| Compound | Space group | System | Functional | Result |
|---|---|---|---|---|
| orthorhombic Cs₂NaBSb₂ | Cmce | - | ML-r2SCAN+rVV10 | isotope-pure κ_ph at room temperature, averaged over directions (BTE, r2SCAN) 0.6 W/(m K) |
| monoclinic C₁₅H₁₈ClNO | P2₁ | at 300 K | ML-r2SCAN+rVV10 | lattice thermal conductivity without isotope scattering 1.3 W/(m K) |
| monoclinic LaNdRhIrO₆ | C2/m | at 300 K | ML-r2SCAN | lattice thermal conductivity without isotope scattering 10 W/(m K) |
| monoclinic CuNi₄O₅ | C2/m | at 300 K | ML-r2SCAN+U | lattice thermal conductivity without isotope scattering 17 W/(m K) |
| orthorhombic MgGeAsP | I2₁2₁2₁ | - | ML-r2SCAN | isotope-pure κ_ph at room temperature, averaged over directions (BTE, r2SCAN) 16 W/(m K) |
| monoclinic Na₄ScPS₆ | C2 | at 300 K | ML-r2SCAN | lattice thermal conductivity without isotope scattering 1.1 W/(m K) |
| triclinic C₁₆H₁₉BrO₃ | P1̄ | at 300 K | ML-r2SCAN | lattice thermal conductivity without isotope scattering 1.3 W/(m K) |
| tetragonal Pr₂MnO₄ | P4₂/ncm | at 300 K | ML-r2SCAN+U | lattice thermal conductivity without isotope scattering 3 W/(m K) |
| BaZnMnSe3 | P-1 | at 300 K | ML-r2SCAN+rVV10 | lattice thermal conductivity without isotope scattering 1.2 W/(m K) |
| Ba2CaMoO6 | C2/m | at 300 K | ML-r2SCAN | lattice thermal conductivity without isotope scattering 1.5 W/(m K) |
| MgSnSb2 | I-42d | temperature: 300 | ML-r2SCAN | isotope-pure κ_ph at room temperature, averaged over directions (BTE, r2SCAN) 8 W/(m K) |
| TlBiCdBr6 | P-31c | at 300 K | ML-r2SCAN+rVV10 | lattice thermal conductivity without isotope scattering 0.4 W/(m K) |